ML-DFT (r2SCAN) gives orthorhombic Mg3TeSe2 [Cmc21, No. 36] (300 K) an isotopically pure lattice thermal conductivity of 9.8 W m⁻¹ K⁻¹.

ML-r2SCAN+rVV10 with HSE06 band edges predicts that HfSiO4(101) (zircon type) covered by TiAl(101) has an n-type barrier height of 2.83 eV.

ML-hybrid DFT (HSE06) predicts that amorphous Ge11As10S79 (remark: a learned potential made the glass) has a predicted band gap excluding tail states of 3.07 eV.

an ML model of a dielectric-dependent hybrid + SOC predicts that the β-(In0.25Ga0.75)2O3/β-(Al0.125Ga0.875)2O3 heterojunction, coherently strained to (010)-oriented β-Al0.25In0.25Ga1.5O3 (remark: this method failed a lab check) has an E_c(second layer) - E_c(first layer) of 0.66 eV.

ML-DFT (r2SCAN) predicts that tetragonal IrMgLaSi2 [I-4m2, No. 119] has a Drude plasma frequency of 3.51 eV.

ML-DFT (r2SCAN) gives PaPt5Si [P4/mmm] a bulk modulus of 216 GPa.

ML-hybrid DFT (HSE06) predicts that triclinic Li3H21C16N8O16 [P-1, No. 2] has a predicted band gap E_g of 3.70 eV.

ML-DFT (r2SCAN) gives monoclinic Pt3Pd2Re2Ti2 [Pm, No. 6] a predicted band gap E_g of 0.00 eV.

ML-DFT (r2SCAN) gives tetragonal AgBS2 [I-42d, No. 122] an ion-clamped dielectric constant of 7.12.

ML-DFT (r2SCAN) predicts that hexagonal ZrSc2N [P63/mmc, No. 194] has a shear modulus of 57 GPa.

ML-DFT (r2SCAN) predicts that orthorhombic CoCa2Si [Fmm2, No. 42] (remark: without LO-TO splitting) has a highest phonon wavenumber at q = 0 (without LO–TO splitting) of 355 cm^-1.

ML-r2SCAN+rVV10 predicts that the (001) surface plane of monoclinic ZnCdSe2 [Cm, No. 8] (from the bulk band edges) has an IP of 5.76 eV.

ML-DFT (r2SCAN) gives the (010) surface plane of orthorhombic InBe2La3Se6S2 [Cmc21, No. 36] an IP of 5.90 eV.

ML-r2SCAN+rVV10 gives amorphous In0.55Te0.29Se0.16 (remark: a learned potential made the glass) an energy of formation of -0.30 eV per atom.

ML-r2SCAN with HSE06 band edges gives an O self-interstitial (O(i)) in orthorhombic MgSm2O4 [Pbam, No. 55] (remark: further charges may be stable; 4f levels left out) an ε(+1/0) − E_v of 0.72 eV.

ML-r2SCAN+rVV10 predicts that 1L PtS2/TiC(100) has an ideal work of separation (unrelaxed) of 0.69 J/m^2.

ML-r2SCAN+rVV10 gives BaO(110) (rock salt type) covered by In(101) (remark: this method failed a lab check) a separation work of 1.11 J/m^2.

an ML model of a calculation of effective masses (r2SCAN on HSE06's structure, without spin-orbit coupling) predicts that orthorhombic InCu2PO2N2 [Pmn21, No. 31] has an average hole effective mass of 1.25 m₀.

ML-r2SCAN+rVV10 with HSE06 band edges gives 1L SnSe/Ni(111) (remark: this method failed a lab check) an n-type barrier height of 0.59 eV.

ML-DFT (r2SCAN) predicts that BaSrZrTlO6 [F-43m] has a Drude plasma frequency of 1.96 eV.

ML-r2SCAN+rVV10 gives CaF2(111) (fluorite type) covered by Ni(001) (remark: this method failed a lab check) a separation work of 0.60 J/m^2.

ML-r2SCAN+U predicts that monoclinic Cd3Mn4Li3OF18 [Pm, No. 6] has a conduction-band effective mass of 7.4 m₀.

ML-r2SCAN+rVV10 predicts that B-ended W2B(001) (CuAl2 type) covered by Sr(111) (remark: this method failed a lab check) has a separation work of 2.18 J/m^2.

ML-DFT (r2SCAN) predicts that orthorhombic Ni2NaBO4 [Pmn21, No. 31] (temperature: 300) has an average lattice thermal conductivity κ_L at 300 K without isotope scattering (Boltzmann transport equation, r2SCAN) of 8.4 W m⁻¹ K⁻¹.